Estimated by a model fitted to DFT

polar orthorhombic HfO2 in Pca21, Ni–Lu complex (Ni_i–Lu_Hf) / surrogate HSE / Eb ((Lu_Hf-Ni_i)⁻² from Lu_Hf⁻¹ + Ni_i⁻¹, positive = bound): 0.09 eV
zinc-blende SiGe, vacancy–Pd complex (V_Si–Pd_Si), chemically ordered alloy / surrogate HSE / Eb (Fermi level at the conduction band minimum, positive = bound): 0.06 eV
AlN, K–Ga complex (K_Al–Ga_Al) / ML-estimated HSE / Eb (Fermi level at the valence band maximum, positive = bound): 0.06 eV
4H-SiC in P63mc, Zn–Al complex (Zn_Si–Al_Si) / ML-HSE / Eb ((Al_Si-Zn_Si)⁻³ from Al_Si⁻¹ + Zn_Si⁻², positive = bound): -0.96 eV
wurtzite GaN in P63mc, Ca on Ga's site next to W on Ga's site / ML-HSE / Eb (neutral pair from neutral constituents, positive = bound): 3.11 eV
monoclinic ZrO2 in P21/c, In–Ga complex (In_Zr–Ga_Zr) / ML-estimated HSE / Eb (neutral pair from neutral constituents, positive = bound): 1.36 eV
2H-MoS2 in P63/mmc, Li–Cl complex (Li_Mo–Cl_S) / surrogate HSE / Eb (neutral pair from neutral constituents, positive = bound): 2.26 eV
θ-Al2O3 in C2/m, Zr–Te complex (Zr_Al–Te_O) / surrogate HSE / Eb (Fermi level at the valence band maximum, positive = bound): -1.03 eV
HfZrO4 in Pc, vacancy–Br complex (V_O–Br_O), chemically ordered alloy / ML-predicted HSE / Eb (neutral pair from neutral constituents, positive = bound): 0.72 eV
Si, Ti–Pd complex (Ti_Si–Pd_Si) / ML-HSE / Eb ((Pd_Si-Ti_Si)⁺¹ from Pd_Si⁺¹ + Ti_Si⁰, positive = bound): 0.52 eV
GaP, Si–Ca complex (Si_Ga–Ca_Ga) / ML-predicted HSE / Eb ((Ca_Ga-Si_Ga)⁰ from Ca_Ga⁻¹ + Si_Ga⁺¹, positive = bound): 0.46 eV
beta-Ga2O3 in C2/m, P on Ga's site next to interstitial Cr / ML-HSE / Eb ((P_Ga-Cr_i)⁺¹ from P_Ga⁰ + Cr_i⁺¹, positive = bound): 0.96 eV
low quartz (SiO2), vacancy–Be complex (V_O–Be_Si) / surrogate HSE / Eb ((Be_Si-V_O)⁰ from Be_Si⁰ + V_O⁰, positive = bound): 5.35 eV
sinoite (Si2N2O), P–In complex (P_Si–In_Si) / surrogate HSE / Eb ((In_Si-P_Si)⁺¹ from In_Si⁰ + P_Si⁺¹, positive = bound): 0.47 eV
zinc-blende InP in F-43m, Ga on P's site next to Mg on In's site / estimated HSE / Eb (neutral pair from neutral constituents, positive = bound): 1.21 eV
MgO in Fm-3m, Ga on O's site next to Ge on Mg's site / ML-estimated HSE / Eb ((Ga_O-Ge_Mg)⁺⁷ from Ga_O⁺⁵ + Ge_Mg⁺², positive = bound): -2.31 eV
GaAs, Co–Sb complex (Co_i–Sb_Ga) / estimated HSE / Eb ((Sb_Ga-Co_i)⁺³ from Sb_Ga⁺² + Co_i⁺¹, positive = bound): -0.78 eV
AlAs, Sc–C complex (Sc_Al–C_As) / ML-predicted HSE / Eb (neutral pair from neutral constituents, positive = bound): 0.18 eV
InGaZnO4 in P2/m, Cd–Ag complex (Cd_Zn–Ag_Ga), chemically ordered alloy / ML-estimated HSE / Eb ((Ag_Ga-Cd_Zn)⁻² from Ag_Ga⁻² + Cd_Zn⁰, positive = bound): 0.04 eV
cubic Sc2O3 in Ia-3, Cl–Mg complex (Cl_i–Mg_Sc) / estimated HSE / Eb (neutral pair from neutral constituents, positive = bound): 3.16 eV
cubic Y2O3 in Ia-3, vacancy–Zn complex (V_Y–Zn_Y) / ML-estimated HSE / Eb (neutral pair from neutral constituents, positive = bound): 1.36 eV
beta-Si3N4 in P63/m, Ti–Mn complex (Ti_Si–Mn_Si) / surrogate HSE / Eb (neutral pair from neutral constituents, positive = bound): 0.21 eV
C in Fd-3m, interstitial Fe next to interstitial Ni / estimated HSE / Eb ((Fe_i-Ni_i)⁻¹ from Fe_i⁰ + Ni_i⁻¹, positive = bound): 1.87 eV
c-BN, complex formed by a vanadium interstitial and a F interstitial / ML-predicted HSE / Eb (neutral pair from neutral constituents, positive = bound): 4.92 eV
wurtzite BeO, vacancy–Re complex (V_Be–Re_Be) / ML-HSE / Eb ((Re_Be-V_Be)⁺² from Re_Be⁺³ + V_Be⁻¹, positive = bound): 2.35 eV
HfSiO4 in I41/amd, C on Si's site next to Na on Si's site / ML-HSE / Eb ((C_Si-Na_Si)⁻³ from C_Si⁰ + Na_Si⁻³, positive = bound): 0.86 eV
cubic In2O3, vacancy–Li complex (V_In–Li_In) / estimated HSE / Eb ((Li_In-V_In)⁻² from Li_In⁻² + V_In⁰, positive = bound): 0.71 eV
2H-WSe2, Se–Ti complex (Se_i–Ti_W) / estimated HSE / Eb ((Ti_W-Se_i)⁰ from Ti_W⁰ + Se_i⁰, positive = bound): 0.41 eV